Q: What does ML-r2SCAN+U+rVV10 and HSE06 give for orthorhombic Cs2GeCl4 [Pnma]?
A: The birefringence δ is 0.05.

Task: estimate the ML-r2SCAN and HSE06 result for rhombohedral NaSr3BiO6 [R-3c].
Answer: birefringence δ 0.03

Task: estimate the ML-HSE06 result for monoclinic Sc(OH)2Cl [P2_1/m].
Answer: birefringence δ 0.09

Q: What does ML-HSE06 give for Ba2CaSi2O7 [C2/m]?
A: The birefringence δ is 0.03.

Q: What does ML-r2SCAN and r2SCAN+rVV10 give for rhombohedral ordered Sr0.5Ca0.5Se [R-3m]?
A: The birefringence δ is 0.01.

Q: What does ML-r2SCAN and r2SCAN+rVV10 give for tetragonal Li4Ag6Hg5Cl20 [P-42m]?
A: The birefringence δ is 0.03.

Task: estimate the ML-HSE06 result for BaGe(PO4)2 [P-31m].
Answer: birefringence δ 0.02

Task: estimate the ML-HSE06 result for ErTeF [P4/nmm].
Answer: birefringence δ 0.51

Q: What does ML-r2SCAN, of the electrons alone, at long wavelengths give for Sr3WO5Cl2 [Cmcm]?
A: The birefringence δ is 0.03.

Q: What does ML-HSE06 give for triclinic Ba6V2GaBiO13 [P-1]?
A: The birefringence δ is 0.06.

Task: estimate the ML-HSE06 result for TbGa2Bi2O7F [P-1].
Answer: birefringence δ 0.09

Q: What does ML-r2SCAN give for SiF4 [C2/c]?
A: The birefringence δ is 0.01.

Q: What does ML-r2SCAN, of the electrons alone, at long wavelengths give for Ta3Cu2AsO12 [P-1]?
A: The birefringence δ is 0.18.

Q: What does ML-r2SCAN and r2SCAN+rVV10 give for K4HgAs2 [R-3m]?
A: The birefringence δ is 0.51.

Q: What does ML-HSE06 give for tetragonal RbMnAs [P4/nmm]?
A: The birefringence δ is 0.43.

Task: estimate the ML-r2SCANh, of the electrons alone, at long wavelengths result for MgTi4Be3O12 [P31m].
Answer: birefringence δ 0.17

Q: What does ML-HSE06, on the structure from r2SCAN+U+rVV10, of the electrons alone, at long wavelengths give for triclinic Gd2W4O15 [P-1]?
A: The birefringence δ is 0.07.

Task: estimate the ML-HSE06 result for hexagonal La3BeInTe7 [P6_3].
Answer: birefringence δ 0.03

Q: What does ML-HSE06 give for monoclinic YB3O6 [C2/c]?
A: The birefringence δ is 0.08.

Q: What does ML-PBEsol+U give for triclinic Zn2In7O18 [P-1]?
A: The birefringence δ is 0.24.

Task: estimate the ML-HSE06 result for K3TeF [R3].
Answer: birefringence δ 0.03

Task: estimate the ML-r2SCAN and r2SCAN+rVV10 result for Ag2MgSnS4 [C2/c].
Answer: birefringence δ 0.07

Task: estimate the ML-r2SCAN+U and HSE06 result for rhombohedral Mg2NbVO6 [R3].
Answer: birefringence δ 0.03

Q: What does ML-r2SCAN and r2SCAN+rVV10 give for CaLiSb [P63mc]?
A: The birefringence δ is 0.04.

Q: What does ML-r2SCAN and r2SCAN+rVV10 give for monoclinic Tl2Cd2PdF8 [C2/m]?
A: The birefringence δ is 0.06.

Q: What does ML-r2SCAN give for monoclinic Be6Al2InSi3Sn3N15 [Pc]?
A: The birefringence δ is 0.07.

Task: estimate the ML-r2SCAN result for Li2CuSeO5 [Pbca].
Answer: birefringence δ 0.09

Q: What does ML-r2SCANh, of the electrons alone, at long wavelengths give for monoclinic NiAl2O4 [P2_1/m]?
A: The birefringence δ is 0.04.

Q: What does ML-r2SCAN, of the electrons alone, at long wavelengths give for cubic Ca4La6O13 [I-43m]?
A: The birefringence δ is 0.00.

Q: What does ML-r2SCAN and r2SCAN+rVV10 give for AgFe2O3F [P21/m]?
A: The birefringence δ is 0.19.

Q: What does ML-r2SCAN and r2SCAN+rVV10 give for orthorhombic Cu2GeTeS2 [Imm2]?
A: The birefringence δ is 0.29.

Task: estimate the ML-HSE06 result for monoclinic Cs2Ti4O9 [C2/m].
Answer: birefringence δ 0.19